ML-DFT-r2SCAN gives MgZnBeO3 (#31) a hole polaron mass of 6.2 m_e.